formula  space group  theory  electron-phonon resistivity at 300 K [μΩ-cm]
Mg₂Zr₂C  P3̄m1  ML-r2SCAN  20